Machine-learning estimates, not calculations

Calculations on tetragonal SnO (001)/cubic CuI (100) with ML-estimated r2SCAN+rVV10 yield a work of interfacial separation of 0.35 J m⁻².

Calculations on CsCl-type VTc (111)/rhombohedral RbHoSe2 (0001) with ML-estimated r2SCAN+rVV10 (remark: this method failed a lab check: work of separation) yield a work of interfacial separation of 0.43 J m⁻².

With ML-estimated r2SCAN+rVV10, we obtain for R-3m Ba2NF(10-14) on C2/c CaGa4O7(110) a work of interfacial separation of 1.65 J m⁻².

Calculations on F-43m GaP(110) on R-3m NaErS2(0001) with ML-estimated r2SCAN+rVV10 yield a work of interfacial separation of 0.26 J m⁻².

Calculations on FeB-type ZrGe (110)/CrB-type TaB (001) with ML-estimated r2SCAN+rVV10 yield a work of interfacial separation of 3.37 J m⁻².

With ML-estimated r2SCAN+rVV10, we obtain for P63/mmc Tc(10-11) on Pnma GdAlO3(001) (remark: this method failed a lab check: work of separation) a work of interfacial separation of 2.15 J m⁻².

With ML-estimated r2SCAN+rVV10, we obtain for hexagonal Cr2AlC (0001)/CrB-type TaB (001) a work of interfacial separation of 4.96 J m⁻².

With ML-estimated r2SCAN+rVV10, we obtain for tetragonal Nb3Si (100)/hexagonal Nb5N6 (10-10) a work of interfacial separation of 4.5 J m⁻².

Calculations on Fm-3m Co(111) on Cmcm BaPdS2(110) with ML-estimated r2SCAN+rVV10 (remark: this method failed a lab check: work of separation) yield a work of interfacial separation of 1.65 J m⁻².

Calculations on CsCl-type PrMg (100)/hexagonal NiSb (10-10) with ML-estimated r2SCAN+rVV10 yield a work of interfacial separation of 2.54 J m⁻².

Calculations on rhombohedral CdCN2 (01-12)/rhombohedral CaCN2 (01-12) with ML-estimated r2SCAN+rVV10 yield a work of interfacial separation of 1.16 J m⁻².

With ML-estimated r2SCAN+rVV10, we obtain for hexagonal Ru (10-10)/trigonal Te (10-10) (remark: this method failed a lab check: work of separation) a work of interfacial separation of 2.84 J m⁻².